Surrogate-model predictions

{"compound": "Fm-3m LaTe(100) on Fm-3m NbN(100)", "method": "ML-r2SCAN+rVV10", "work of separation [J/m^2]": 1.24}
{"compound": "hexagonal Nb₄AlC₃(0001)/scheelite HfGeO₄(103) interface", "method": "ML-r2SCAN+rVV10", "remark": "this method failed a lab check: work of separation", "work of separation [J/m^2]": 3.22}
{"compound": "C2/m Sr2Ru3O10(100) on P63mc GaN(0001)A", "method": "ML-r2SCAN+rVV10", "remark": "this method failed a lab check: work of separation", "work of separation [J/m^2]": 1.74}
{"compound": "trigonal Co₂AlSi₂(112̄0)/body-centered cubic Ta(110) interface", "method": "ML-r2SCAN+rVV10", "work of separation [J/m^2]": 4.77}
{"compound": "cubic TiCoSb(110)/rhombohedral Ca₂AsI(101̄4) interface", "method": "ML-r2SCAN+rVV10", "work of separation [J/m^2]": 0.95}
{"compound": "wurtzite-stannite Cu₂CdSiSe₄(110)/zircon-type NbBO₄(100) interface", "method": "ML-r2SCAN+rVV10", "work of separation [J/m^2]": 0.46}
{"compound": "tetragonal HfSiS(001)/tetragonal Mo₂B(101) interface", "method": "ML-r2SCAN+rVV10", "work of separation [J/m^2]": 2.29}
{"compound": "C2/m CuAl(001) on Fm-3m CaS(100)", "method": "ML-r2SCAN+rVV10", "remark": "this method failed a lab check: work of separation", "work of separation [J/m^2]": 0.94}
{"compound": "Cmcm InVO4(011) on P4/nmm BiOBr(001)", "method": "ML-r2SCAN+rVV10", "work of separation [J/m^2]": 0.31}
{"compound": "rock salt-structured ZrC(110) covered by Al(001)", "method": "ML-r2SCAN+rVV10", "remark": "this method has passed no lab check, and failed one on pairs that react", "work of separation [J/m^2]": 4.06}
{"compound": "tetragonal Y₂Ge₂O₇(001)/orthorhombic ScAlN₂(010) [wurtzite (10-10)] interface", "method": "ML-r2SCAN+rVV10", "work of separation [J/m^2]": 1.99}
{"compound": "P6/mmm LaGa2(10-12) on Cmcm YSi(010)", "method": "ML-r2SCAN+rVV10", "work of separation [J/m^2]": 1.59}
{"compound": "Rh(111) on BaO-ended BaSnO3(001) (cubic perovskite structure)", "method": "ML-r2SCAN+rVV10", "remark": "this method failed a lab check: a work of adhesion's change between two substrates", "work of separation [J/m^2]": 0.93}
{"compound": "tetragonal WSi₂(110)/InSe(0001) (P6̄m2) interface", "method": "ML-r2SCAN+rVV10", "remark": "this method failed a lab check: work of separation", "work of separation [J/m^2]": 0.66}
{"compound": "MgCu2-type YPt₂(111)/L12 VRh₃(100) interface", "method": "ML-r2SCAN+rVV10", "work of separation [J/m^2]": 4.37}
{"compound": "tetragonal Pt₂Si(101)/rhombohedral Sr₂NI(0001) interface", "method": "ML-r2SCAN+rVV10", "remark": "this method failed a lab check: work of separation", "work of separation [J/m^2]": 0.45}